Estimates for ideal, clean interfaces

cubic AuZn (100)/cubic ScRh3 (100) stack
functional: surrogate r2SCAN+rVV10
work of separation per unit area: 4.31 J/m2

rhombohedral PtCoO2 (01-12)/hexagonal BN (0001) stack
functional: surrogate r2SCAN+rVV10
remark: this method failed a lab check: work of separation
work of separation per unit area: 0.4 J/m2